This document contains no calculations or measurements, only machine-learned estimates of what each named method would give. Some random noise has been added.

The relaxed work of separation (impurity left on the energetically preferred surface) obtained with ML-r2SCAN+rVV10 for Sb(0001) deposited over 12.4 atoms of O per square nanometre on delafossite-type PdCoO2(01-12) (remark: this method has passed no lab check, and failed one on pairs that react) is 1.2 J/m².
The value we adopt for the ML-r2SCAN work of adhesion (energy per area to part the interface into relaxed surfaces, leaving the impurity where the energy is lower) of Ru(0001) in contact with TiO2(110) (rutile structure) across an interface containing 0.42 ML of S (remark: not checked against measurements) is 0.21 J/m2.
For Sb(0001) on ε-TaN-type TaN(10-11) with 2.7 atoms of Si per square nanometre trapped beneath the film (remark: not checked against measurements), the film-substrate work of separation (including relaxation, with the impurity remaining on the surface where it is more stable) expected from ML-r2SCAN is 0.4 J/m².
As for Ag(111) bonded to SnO2(100) (rutile structure) with 6.6 Cl atoms per square nanometre in between (remark: this method failed a lab check: a work of adhesion's change between two substrates), the separation energy per unit area (after relaxation, impurity kept on the side that minimizes the energy) with ML-r2SCAN+rVV10 comes out at 0.4 J/m².
Property: relaxed separation work (lower of the values for leaving the impurity on the film or on the substrate); system: α-MoB-type WB(112) covered first with H at a dose of 1.3e15 cm^-2 and then with RuAl(110) (remark: this method has passed no lab check, and failed one on pairs that react); ML-r2SCAN+rVV10 value: about 2.4 J/m2.
Checked the ML-r2SCAN relaxed separation energy per unit area for the Bi(0001)/Ga2O3(100) (β-gallia structure) stack with 11.4 atoms/nm² of Al between the layers (remark: not checked against measurements) and got 0.3 J/m2.
